Formula; Space group; Functional; Interband part of Im ε(ω) at a photon energy of 0.75 eV
hexagonal Ag2Ca4Sn; P63/mmc; ML-DFT-r2SCAN; 36.0
tetragonal Mg2Ni2ScV; P4/mmm; ML-DFT-r2SCAN; 41.1
Hf2Pd9Ga; P4/mmm; ML-DFT-r2SCAN; 19.7
AuSc4Te2O; P2/m; ML-DFT-r2SCAN; 24.4
rhombohedral Ba4Ni9Ru3Si4Sn4; R3; ML-DFT-r2SCAN; 38.0
orthorhombic P2TaTi; Imm2; ML-DFT-r2SCAN; 22.6
Sc3Mg2Ir; Cmmm; ML-DFT-r2SCAN; 44.1
orthorhombic CuLiNiZn; Pmmm; ML-DFT-r2SCAN; 34.9
trigonal In4La2Pd3Rh; P-3m1; ML-DFT-r2SCAN; 48.1
cubic AuHf18Rh2Sn3; F-43m; ML-DFT-r2SCAN; 55
Fe12RhGe3; Pm-3m; ML-DFT-r2SCAN; 47.2
rhombohedral As4P2Sc2Ta2Ti; R-3m; ML-DFT-r2SCAN; 30.1
ScLa2Ni4Ge4; Immm; ML-DFT-r2SCAN; 33.7
Ni5RuTa6; Cmmm; ML-DFT-r2SCAN; 61
Sr5In24Sn16; I4/mmm; ML-DFT-r2SCAN; 87
orthorhombic BiLu5; Cmmm; ML-DFT-r2SCAN; 40.4
cubic Ca3Mn; Fm-3m; ML-DFT-r2SCAN; 32.7
tetragonal Ca2GeRu2Si; P4mm; ML-DFT-r2SCAN; 16.2
tetragonal Ga2HfIr2; P4/nmm; ML-DFT-r2SCAN; 35.4
orthorhombic GaMnRh; Pna21; ML-DFT-r2SCAN; 38.8
hexagonal RhSi3Zr2; P6/mmm; ML-DFT-r2SCAN; 33.6
orthorhombic Al6Cu2V4Y3; Cmmm; ML-DFT-r2SCAN; 37.2
trigonal Be13Hf; P3121; ML-DFT-r2SCAN; 32.1
rhombohedral Ag17Pt9Si; R3m; ML-DFT-r2SCAN; 58